ML-DFT-r2SCAN gives Sc5Zr2Au (No. 140) a predicted E_g (with SOC) of 0.00 eV.
ML-DFT-r2SCAN predicts that LaY4Al5 (No. 123) has a √⟨v_F²⟩ of 5.32 ×10⁵ m/s.
ML-r²SCAN+U gives LuCr3O6 (No. 15) a largest atomic magnetic moment of 2.43 Bohr magnetons.
ML-DFT-r2SCAN gives MoIr3 (No. 187) a L* value of 84.2.
ML-HSE06 + spin-orbit coupling gives a Zn0.25Mg0.75S/AlP heterostructure on Ge(110) a predicted energy gap of Zn0.25Mg0.75S of 3.89 eV.
ML-r²SCAN+rVV10 predicts that C11H13NO (P21) has a predicted E_g (direct) of 3.87 eV.
ML-DFT-r2SCAN predicts that CaNi2Pd9 (No. 123) has a R at the reflectance dip of 55.1 %.
ML-r²SCAN + spin-orbit coupling predicts that YCuS2 (No. 166) has a spin-splitting strength α in the conduction band of 0.0000 eV Å.